These calculated values have been blurred a little, so none is exact

approximate HSE06 predicts that a nearest-neighbor pair of a Zr_Al substitution and Hf on the Al site in alpha-Al2O3 (space group R-3c) has a binding energy with the Fermi level at mid-gap of -0.58 eV.
approximate HSE06 gives the Zn_Si-Cu_i pair in c-Si an energy released by the reaction Zn_Si(0) + Cu_i(+1) → Zn_Si–Cu_i(+1) of 0.13 eV.
approximate HSE06 predicts that Si on the Hf site next to an O vacancy in Hf0.5Zr0.5O2 in hafnia's polar orthorhombic form, with Hf and Zr in alternate (001) planes (remark: some electrons of Si_Hf(-2) may be the host's own) has a binding energy (positive if they attract) (Si_Hf(-2) + v_O(0) → Si_Hf–v_O(-2)) of 0.72 eV.
approximate HSE06 predicts that the V_N defect immediately neighbouring Zn on the Ga sublattice in wurtzite GaN has a binding energy for E_F pinned at the conduction band's bottom of 1.11 eV.
approximate HSE06 gives substitutional As on the Si sublattice next to a missing C atom in 4H-SiC (space group P63mc) a pair binding energy at total charge +3 of 0.46 eV.
approximate HSE06 gives substitutional carbon on the arsenic sublattice next to carbon substituting for arsenic in CuAu-I ordered InGaAs2 (an ordered alloy) a binding energy (positive if they attract) (C_As(-1) + C_As(-1) + 4 h⁺ → C_As–C_As(+2)) of 1.03 eV.
approximate HSE06 predicts that calcium at a gallium site paired with a magnesium atom occupying a gallium site in β-Ga2O3 has a binding energy for Ca_Ga(-1) + Mg_Ga(-1) → Ca_Ga–Mg_Ga(-2) of -0.35 eV.
approximate HSE06 predicts that Cl on O's site next to Nb on Zr's site in monoclinic ZrO2 has a binding energy (positive if they attract) (Cl_O(+1) + Nb_Zr(+1) → Cl_O–Nb_Zr(+2)) of 0.04 eV.
approximate HSE06 predicts that a single Sc atom replacing Hf adjacent to Mg substituting for Hf in polar orthorhombic HfO2 has a complex binding energy, Mg_Hf(-2) + Sc_Hf(-1) → Mg_Hf–Sc_Hf(-3) of -0.34 eV.
approximate HSE06 predicts that the Mo_In-O_i complex in cubic In2O3 has a fixed-charge binding energy for Mo_In(+1) + O_i(0) → Mo_In–O_i(+1) of 2.07 eV.
approximate HSE06 predicts that a Si atom occupying a Sb site next to Si in place of one Sb atom in zinc-blende GaSb has a binding energy (positive if they attract) (Fermi level at the conduction band's bottom) of -0.08 eV.
approximate HSE06 predicts that one Be atom in place of a host In atom with C occupying one P site as its nearest neighbour in zinc-blende InP (space group F-43m) (remark: Be_In–C_P(+3) has rearranged away from the named sites) has a fixed-charge binding energy (q = +3) of 0.87 eV.